Provenance: each value below was estimated by a machine-learned model emulating the named method, and none was calculated or measured. Some random noise has been added.

For a cluster of one Te and one Be substituted next to a vacancy in germanium, the total complex binding energy (summed formation energies of the neutral constituents minus that of the neutral cluster) expected from ML-HSE06 is 3.0 eV.
What does ML-HSE06 give for the interstitial detachment energy (cost of moving the added interstitial far from the cluster, all species neutral) of an extra Au atom between lattice sites held at the vacancy-centred Sb4V cluster in silicon? about 2.3 eV.
Result for Al substituting for Ge directly beside C at an interstitial site in germanium, ML-HSE06 level, binding energy (energy released when two neutral defects form a neutral pair): 1.07 eV.
Result for O occupying one Si site paired with Bi occupying one Si site at nearest-neighbour distance in SiGe (F-43m), ML-HSE06 level, pair binding strength (energy by which the neutral pair lies below its separate neutral constituents): about 0.5 eV.
Q: What is the ML-HSE06 interstitial detachment energy (cost of moving the added interstitial far from the cluster, all species neutral) for the defect in silicon made by adding an interstitial Zr atom to a cluster of two C substituted next to a vacancy? A: 5.04 eV.
The ML-HSE06 result for the pair dissociation energy (energy needed to split the neutral pair into isolated neutral defects) of the 1NN complex of the Mo_Ge substitutional defect with an extra Ru atom between lattice sites in germanium is 2.0 eV.
Within the ML-HSE06 approximation, the interstitial-to-cluster binding energy for silicon containing the Pd interstitial attached to the vacancy-centred S4V cluster (remark: all defects neutral) takes the value about 1.03 eV.
The ML-HSE06 result for the overall binding energy of the B3MgV complex in germanium (remark: all defects neutral) is 1.1 eV.
Property: pair binding energy (energy of the isolated neutral defects minus that of the neutral pair); system: one Zr atom in place of a host Si atom and Sc at a site normally held by Si side by side in silicon; ML-HSE06 value: 2.6 eV.
According to ML-HSE06, the pair stabilization energy (energy saved by combining two neutral defects into a neutral complex) for a complex of a single Bi atom replacing Si and an interstitial Zr atom at nearest-neighbour separation in SiGe, ordered as zinc blende (the real alloy is random) equals 0.1 eV.
The ML-HSE06 total binding energy (neutral cluster relative to all its separate neutral parts, positive if bound) for a dopant-vacancy complex of composition C2SnV in Ge (Fd-3m) is 0.7 eV.
This section concerns a defect pair in SiGe (F-43m) with Ru substituting for Ge next to a single As atom replacing Ge, whose pair dissociation energy (energy needed to split the neutral pair into isolated neutral defects) in ML-HSE06 is 1.4 eV.
Going by ML-HSE06, the interstitial-to-cluster binding energy for O at an interstitial site trapped by the Al2V complex in silicon (remark: all defects neutral) should be 3.0 eV.
If you need the overall cluster binding energy (all species neutral, positive when more stable than the fully separated parts) for a vacancy decorated with two Sn and two Bi on adjacent substitutional sites in germanium, ML-HSE06 gives 4.51 eV.
We consider a dopant-vacancy complex of composition C3V in Si with O at an interstitial site attached (remark: all defects neutral), for which the ML-HSE06 incremental interstitial binding energy is 1.4 eV.
Entry for Al on a host lattice site and substitutional Ga on neighbouring sites in Ge: ML-HSE06 pairing energy (isolated neutral defects minus neutral pair, positive if bound) = about -0.20 eV.
ML-HSE06 | the nearest-neighbour pair of C occupying one Ge site and a single Cl interstitial in Ge | binding energy (cost of moving the two defects far apart, all species neutral) | about 0.3 eV
If you need the trapping energy (energy released when the neutral cluster binds one more neutral interstitial) for the Ru_i defect attached to a vacancy decorated with one In on adjacent substitutional sites in silicon, ML-HSE06 gives 3.3 eV.
